Machine-learning estimates, not calculations

| formula | theory | remark | interface separation energy [J/m^2] |
|---|---|---|---|
| ScSe(100) (Fm3̄m)/YRh₂(100) (Fd3̄m) junction | ML-r2SCAN+rVV10 | - | 2.2 |
| Ba₂ZnN₂(101) (I4/mmm)/KLaTe₂(0001) (R3̄m) junction | ML-r2SCAN+rVV10 | - | 0.7 |
| ZrTe₃(001) (P2₁/m)/Ba₂MgWO₆(111) (Fm3̄m) junction | ML-r2SCAN+rVV10 | this method failed a lab check: work of separation | 0.5 |
| Co₂AlSi₂(0001) (P3̄m1)/Pd₄Se(100) (P4̄2₁c) junction | ML-r2SCAN+rVV10 | - | 4.1 |
| PtCoO₂(0001) (R3̄m)/Bi₄Se₃(0001) (R3̄m) junction | ML-r2SCAN+rVV10 | - | 2.8 |
| Ta(100) (Im3̄m)/BaAg₅(112̄1) (P6/mmm) junction | ML-r2SCAN+rVV10 | - | 2.5 |
| Pa-3 RuTe2(110) on Cmcm NaAlF4(010) | ML-r2SCAN+rVV10 | - | 0.2 |
| InGaAs₂(100) (P4̄m2) [zincblende (110)]/BaSnO₃(100) (Pm3̄m) junction | ML-r2SCAN+rVV10 | - | 1.2 |
| AgGaTe₂(101) (I4̄2d)/ScPdSb(110) (F4̄3m) junction | ML-r2SCAN+rVV10 | - | 1.2 |
| PtSi(100) (Pnma)/VTc(110) (Pm3̄m) junction | ML-r2SCAN+rVV10 | - | 4 |
| TiTe₂(0001) (P3̄m1)/TeO₂(110) (P4₁2₁2) junction | ML-r2SCAN+rVV10 | this method failed a lab check: work of separation | 0.2 |
| YSi₂(103) (I4₁/amd)/BiOCl(001) (P4/nmm) junction | ML-r2SCAN+rVV10 | this method failed a lab check: work of separation | 0.4 |